According to ML-r²SCAN+rVV10, Fm-3m CaF2(111) with a P-3m1 SrMg2Bi2(0001) overlayer (remark: this method failed a lab check) has a work of separation of 0.53 J/m².

According to ML-r²SCAN+rVV10, F-43m ScAuSn(110) with a P-4m2 InGaP2(001) [zincblende (100)] overlayer (remark: this method failed a lab check) has a work of separation of 1.58 J/m².

According to ML-r²SCAN+rVV10, R-3c LaAlO3(01-12) on P63/mmc MoTe2(0001) (remark: this method failed a lab check) has a work of separation of 0.45 J/m².

At the ML-r²SCAN+rVV10 level, F-43m GaAs(100) with a Pm-3m SrMg(111) overlayer, coincidence cell 2 (remark: this method failed a lab check) shows a work of separation of 2.09 J/m².

According to ML-r²SCAN+rVV10, P-4m2 Si3Ge(210) [diamond structure (310)] with a F-43m GaN(110) overlayer (remark: this method failed a lab check) has a work of separation of 2.28 J/m².

According to ML-r²SCAN+rVV10, I4/m Ti5Se4(100) on P6/mmm NbB2(10-11) (remark: this method failed a lab check) has a work of separation of 1.17 J/m².

At the ML-r²SCAN+rVV10 level, I-42m Cu2HgGeS4(110) on P4/nmm LaCuOSe(102) (remark: this method failed a lab check) shows a work of separation of 0.79 J/m².

At the ML-r²SCAN+rVV10 level, Fm-3m Na2S(111) on Fm-3m MnO(100) (remark: this method failed a lab check) shows a work of separation of 0.51 J/m².

At the ML-r²SCAN+rVV10 level, Cmcm BaZnOS(010) with an I-42d CuGaSe2(110) overlayer (remark: this method failed a lab check) shows a work of separation of 0.56 J/m².

At the ML-r²SCAN+rVV10 level, C2/m CuAl(001) with a P6_3/mmc Ru(0001) overlayer, coincidence cell 2 (remark: this method failed a lab check) shows a work of separation of 4.13 J/m².

According to ML-r²SCAN+rVV10, F-43m CdS(110) on Fm-3m NdTe(100) (remark: this method failed a lab check) has a work of separation of 1.01 J/m².

According to ML-r²SCAN+rVV10, R-3m RbSmSe2(10-14) with an I4/mmm Mn2Au(110) overlayer (remark: this method failed a lab check) has a work of separation of 0.93 J/m².

At the ML-r²SCAN+rVV10 level, P3_221 GeO2(10-10) with an Im-3m Nb(110) overlayer, coincidence cell 2 (remark: this method failed a lab check) shows a work of separation of 3.78 J/m².

At the ML-r²SCAN+rVV10 level, I4/mcm BaTe2(112) with a Pm-3m YbPd(110) overlayer, coincidence cell 2 (remark: this method failed a lab check) shows a work of separation of 1.47 J/m².

According to ML-r²SCAN+rVV10, Cmcm NaAlF4(010) with an Im-3m Na(110) overlayer (remark: this method failed a lab check) has a work of separation of 0.21 J/m².

At the ML-r²SCAN+rVV10 level, R-3c IrF3(01-12) with a Fm-3m BaSe(100) overlayer (remark: this method failed a lab check) shows a work of separation of 1.26 J/m².

According to ML-r²SCAN+rVV10, P4_2/mnm MoO2(001) with a P6_3/mmc Ti2InN(10-10) overlayer (remark: this method failed a lab check) has a work of separation of 1.97 J/m².

According to ML-r²SCAN+rVV10, Fm-3m MgO(100) on Pmc21 AlInN2(010) [wurtzite (10-10)] (remark: this method failed a lab check) has a work of separation of 0.89 J/m².

At the ML-r²SCAN+rVV10 level, P6_3mc CdSe(11-20) with a P-3m1 CaMg2N2(0001) overlayer (remark: this method failed a lab check) shows a work of separation of 0.68 J/m².

According to ML-r²SCAN+rVV10, C2/m Al2O3(100) with an I-42d CdSnAs2(100) overlayer (remark: this method failed a lab check) has a work of separation of 0.28 J/m².

At the ML-r²SCAN+rVV10 level, P-3m1 HfS2(0001) with a Fm-3m ScSe(100) overlayer (remark: this method failed a lab check) shows a work of separation of 0.85 J/m².

According to ML-r²SCAN+rVV10, P-3m1 SnSe2(0001) with a Pm-3m TaIr3(100) overlayer (remark: this method failed a lab check) has a work of separation of 2.92 J/m².

According to ML-r²SCAN+rVV10, P-6m2 WC(11-20) on I4/mmm Ca4As2O(001) (remark: this method failed a lab check) has a work of separation of 1.76 J/m².

According to ML-r²SCAN+rVV10, R-3 MgTiO3(0001) on R-3m Sb2Te2Se(0001) (remark: this method failed a lab check) has a work of separation of 0.38 J/m².

According to ML-r²SCAN+rVV10, Fm-3m NaBr(100) on R-3m TlErS2(0001) (remark: this method failed a lab check) has a work of separation of 0.15 J/m².

At the ML-r²SCAN+rVV10 level, P2_1/c Ba2TiO4(001) with a Fm-3m TiC(100) overlayer (remark: this method failed a lab check) shows a work of separation of 0.63 J/m².

According to ML-r²SCAN+rVV10, Pmn2_1 Ag3PSe4(010) with a Fm-3m LiCl(100) overlayer (remark: this method failed a lab check) has a work of separation of 0.21 J/m².

At the ML-r²SCAN+rVV10 level, P-3m1 CaZn2As2(0001) with an Im-3m V(110) overlayer (remark: this method failed a lab check) shows a work of separation of 2.55 J/m².

According to ML-r²SCAN+rVV10, Pn-3m Cu2O(111) with a Pnma BiF3(100) overlayer (remark: this method failed a lab check) has a work of separation of 0.95 J/m².

According to ML-r²SCAN+rVV10, Fm-3m ScS(100) on P42/mnm MgF2(110) (remark: this method failed a lab check) has a work of separation of 0.52 J/m².

At the ML-r²SCAN+rVV10 level, Pnma PtGe(101) with an Im-3m Na(100) overlayer (remark: this method failed a lab check) shows a work of separation of 1.56 J/m².

According to ML-r²SCAN+rVV10, P4_2/mnm MgSb2O6(100) with a P6_3/mmc PtSn(10-10) overlayer (remark: this method failed a lab check) has a work of separation of 1.20 J/m².